Within ML-r2SCAN+rVV10, Al31B7.6Si1.2O60.2 glass (remark: a learned potential made the glass) is found to have a formation energy of -3.07 eV/atom.
An O vacancy (V_O) in triclinic Co2ZrO5 in P-1 was studied in ML-DD-RSH-CAM (remark: further charges may be stable), where its transition level above valence band (+1/0) equals 2.59 eV.
an orthorhombic InSCl(010) slab in Pmmn was studied in ML-r2SCAN+rVV10, where its ionization energy equals 7.55 eV.
tetragonal Sc5Zr2AlC6O2 in I4/mmm was studied in ML-DFT-r2SCAN, where its formation energy equals -1.38 eV/atom.
orthorhombic BaPd2F8 in Pbcm was studied in ML-r2SCAN and HSE06, where its electronic permittivity equals 3.17.
Pna21 BiInO3(110) on P4/nmm BaHfN2(001) was studied in ML-r2SCAN+rVV10 with HSE06 band edges, where its valence offset (film less substrate) equals -1.80 eV.
Within ML-DFT-r2SCAN, Al18.5Si12.2Mg8.6O60.7 glass (remark: a learned potential made the glass) is found to have a formation energy of -3.01 eV/atom.
Within ML-DFT-r2SCAN, orthorhombic Ag2SnGeSe4 in Pmn21 (remark: without LO-TO splitting) is found to have a highest zone-center phonon frequency of 261 cm-1.
Within ML-DFT-r2SCAN, the interface between FeCo2Si and InGaAs2(001) is found to have an interface energy of 2.08 J/m².
Within ML-r2SCAN+rVV10, Ta(111) (Im-3m) grown on BaAgP(0001) (P63/mmc), fit 2 (remark: this method failed a lab check) is found to have a work of separation of 1.74 J/m².
Within ML-r2SCAN+rVV10, BeSO4 in P3121 is found to have a predicted band gap of 7.53 eV.
tetragonal SrMgCoIn2 in I-4m2 was studied in ML-DFT-r2SCAN, where its predicted band gap equals 0.00 eV.
Ta13.2Mg7.7Si7Al7O65.2 glass was studied in an ML model of a learned potential, where its density equals 4.92 g/cm³.
orthorhombic Rh2PdAlSi2 in P212121 was studied in ML-DFT-r2SCAN, where its predicted band gap equals 0.00 eV.
Within ML-r2SCAN+U+rVV10, a hexagonal perovskite rubidium nickel trichloride(21-30) slab (from the bulk band edges) is found to have an ionization energy of 7.18 eV.
Zr36.7O43N20.3 glass was studied in ML-r2SCAN+rVV10 (remark: a learned potential made the glass), where its density equals 5.58 g/cm³.